Surrogate-model predictions

LaPt$_2$ (110) on an Os (0001) substrate; ML-estimated r²SCAN+rVV10; interfacial work of separation 3.76 J/m^2
Na$_3$P (10$\bar{1}$0) on a BaF$_2$ (111) substrate; ML-estimated r²SCAN+rVV10; interfacial work of separation 0.31 J/m^2
P63/m Ti3Se4(11-20) on Pnma PtGe(001); ML-estimated r²SCAN+rVV10; interfacial work of separation 0.88 J/m^2
DyH$_2$ (111) on a Sb$_2$Te$_3$ (0001) substrate; ML-estimated r²SCAN+rVV10 (remark: this method failed a lab check: work of separation); interfacial work of separation 0.87 J/m^2